Formula	Functional	Interfacial energy [J/m2]
HfNi2Si2 on O-terminated diamond(111)	ML-DFT-r2SCAN	-5.38
CaAg on ZnSe(001)	ML-DFT-r2SCAN	-2.12
VRh3/CdSe(0001)	ML-DFT-r2SCAN	0.95
HfZn2/InP(110)	ML-DFT-r2SCAN	0.26
HfSi2/InAs(110)	ML-DFT-r2SCAN	0.47
LaB6/Si(110), with Ca segregation	ML-DFT-r2SCAN	1.07
IrSn2/Si(100), with Zn segregation	ML-DFT-r2SCAN	0.70
VRh/GaAs(100)	ML-DFT-r2SCAN	0.53
HfNi2Ga/InGaP2(110)	ML-DFT-r2SCAN	0.44
Lu5Si3/Si(110)	ML-DFT-r2SCAN	0.83
RuO2/Si(110), with Ge segregation	ML-DFT-r2SCAN	-5.01
ScB2/GaN(0001)	ML-DFT-r2SCAN	-0.51